Machine-learning estimates, not calculations

3C-SiC, diffusion of C-site As via C vacancies, charge state +3
functional: estimated r2SCAN meta-GGA
migration barrier: 6.31 eV